Estimates, from a fitted model

# ML-estimated formation enthalpy [eV/atom]; ML-estimated volume per atom [Å^3]; ML-estimated rigidity modulus [GPa]
CsLaO$_{2}$, -2.86, 21.2, 34
NiBe$_{4}$B, -0.26, 7.80, 130
Al$_{4}$Ir$_{15}$, -0.41, 14.01, 140
LiB, -0.27, 10.33, 54
Li2CdBr4, -1.51, 25.6, 10
ordered K$_{0.5}$Li$_{2.5}$N, -0.36, 14.26, 22
Er$_{2}$Ge$_{2}$S$_{7}$, -1.30, 22.8, 25
InH9Br3N3, -0.59, 13.59, 10
BaFCl$_{0.91}$Br$_{0.09}$, -3.63, 23.5, 20
NbAl$_{0.45}$Cu$_{1.55}$, -0.21, 14.14, 80
BiRu, 0.17, 20.7, 48
NbAs$_{5}$, -0.29, 19.55, 59
HfCu$_{2}$, -0.18, 14.97, 51
SrMg(CO$_{3}$)$_{2}$, -2.43, 11.31, 40
MgAl$_{2}$Pt, -0.74, 16.06, 63
monoclinic Y$_{5}$Zr$_{18}$S$_{28}$ (No. 14), -1.88, 19.63, 56
InPd$_{3}$, -0.48, 15.71, 50
GeSb, -0.02, 26.3, 24
Mn4.8Ni1.2O5.4, -1.82, 10.94, 55
LaO, -3.13, 17.13, 66
Ca$_{2}$MnCl$_{2}$O$_{2}$, -2.79, 17.17, 32
trigonal OI$_{2}$ (No. 164), -0.14, 28.3, 10
SrLa3 (P21212), -0.02, 41.8, 12
LiGeNO, -1.39, 10.95, 64